## monolayer PdS2 on TiN(100)
ML-r2SCAN+rVV10 with HSE06 band edges results
remark: this method failed a lab check
φ_Bn: 0.55 eV

## Sb(01-12)–1L-SnSe2 interface
ML-r2SCAN+rVV10 with HSE06 band edges results
remark: this method failed a lab check
φ_Bn: 0.13 eV

## monolayer MoSSe (Se side down) on Mo(111)
ML-r2SCAN+rVV10 with HSE06 band edges results
remark: this method failed a lab check
φ_Bn: 0.78 eV

## In(001)–1L-SnO interface
ML-r2SCAN+rVV10 with HSE06 band edges results
remark: this method failed a lab check
φ_Bn: 1.67 eV

## monolayer BiOBr on Bi(0001)
ML-r2SCAN+rVV10 with HSE06 band edges results
remark: this method failed a lab check
φ_Bn: -0.30 eV

## CoSi2(110)–1L-BiOI interface
ML-r2SCAN+rVV10 with HSE06 band edges results
remark: this method failed a lab check
φ_Bn: -0.26 eV

## monolayer BiOCl on TiSe2
ML-r2SCAN+rVV10 with HSE06 band edges results
remark: this method failed a lab check
φ_Bn: 0.79 eV

## monolayer PdSe2 on Ag(110)
ML-r2SCAN+rVV10 with HSE06 band edges results
remark: this method failed a lab check
φ_Bn: 0.69 eV

## monolayer GeSe on TiC(100)
ML-r2SCAN+rVV10 with HSE06 band edges results
remark: this method failed a lab check
φ_Bn: 1.25 eV

## 1T-TaS2–1L-BiOBr interface
ML-r2SCAN+rVV10 with HSE06 band edges results
remark: this method failed a lab check
φ_Bn: 0.42 eV

## monolayer MoSi2N4 on Zn(0001)
ML-r2SCAN+rVV10 with HSE06 band edges results
remark: this method failed a lab check
φ_Bn: 0.35 eV

## Ca2N–1L-ZrS3 interface
ML-r2SCAN+rVV10 with HSE06 band edges results
remark: this method failed a lab check
φ_Bn: 0.19 eV